Machine-learning estimates for possibly hypothetical materials (not simulated directly)

With ML-DFT-r2SCAN, we obtain for CaMnS5ScY (space group Cm, No. 8) (remark: without LO-TO splitting) a top zone-centre optical mode of 341 cm⁻¹. With ML-DFT-r2SCAN, we obtain for GdLi7O9TaY (space group Cmmm, No. 65) (remark: without LO-TO splitting) a top zone-centre optical mode of 771 cm⁻¹.